Properties predicted by machine learning for materials that may not exist (not simulated directly):

[ML-r²SCAN+rVV10] C12H18F4O6 (P21212): E_f = -0.7 eV/atom